Machine-learning estimates for possibly hypothetical materials (not calculations):

compound	space group	case	functional	remark	result
SrLa$_2$NiTe$_5$	Cm, monoclinic	V$_{\mathrm{La}}$ center, in the growth regime where the defect forms most readily	ML-r²SCAN with HSE06 band edges	further charges may be stable	formation energy with Fermi level in mid gap 1.5 eV
Sn5Si11	Cm	Sb on Sn's site, in the growth that favours it most	ML-r²SCAN with HSE06 band edges	further charges may be stable	formation energy with Fermi level in mid gap 0.5 eV
KTaO$_3$–La$_{0.5}$Bi$_{0.5}$GaO$_3$ heterointerface, (001) orientation, at the in-plane lattice constant of BaTiO$_3$	-	-	an ML model of a dielectric-dependent hybrid + spin-orbit coupling	this method failed a lab check	hole barrier from the first layer into the second -0.7 eV
Ba$_3$MgTe$_4$	Ibam, orthorhombic	-	ML-r²SCAN+rVV10	without LO-TO splitting	top optical phonon 249 cm⁻¹
ZrTiCuZn	P4$_2$/mmc, tetragonal	-	ML-r2SCAN	-	plasma frequency 3.0 eV
amorphous 65.1TiO$_2$–18.3La$_2$O$_3$–16.6WO$_3$ (mol%)	-	-	ML-r²SCAN with HSE06's shift	a learned potential made the glass; this method failed a lab check	estimated Tauc gap 4.2 eV
amorphous Hf59Al41 oxynitride with 50% N	-	-	ML-r²SCAN+rVV10	a learned potential made the glass	Young's modulus 170 GPa
Al0.75Ga0.25N/In0.1875Al0.8125N on ZnO(10−10)	-	-	ML-HSE06 + spin-orbit coupling	this method failed a lab check	electron barrier from the first layer into the second -0.5 eV
SrZr0.5Sn0.5O3/Ca0.5Pb0.5Hf0.25Ge0.75O3 on GdScO3(001)	-	-	an ML model of a dielectric-dependent hybrid + spin-orbit coupling	this method failed a lab check	hole barrier from the first layer into the second -1.6 eV
Bi2Sr8Te5	P3112	neutral Te vacancy, Te-rich	ML-r²SCAN+rVV10	-	defect formation energy 4.6 eV
RbCuTe	P4/nmm, tetragonal	-	ML-HSE06	-	electronic permittivity 5.6
Cu2InGaTe4	I-42m	(101) surface	ML-r²SCAN+rVV10	-	ionization potential 5.0 eV